Estimated by a model fitted to DFT

{"compound": "TiAl3 (112)/WB2 (0001) interface", "method": "ML-r2SCAN+rVV10", "work of separation [J/m²]": 4.52}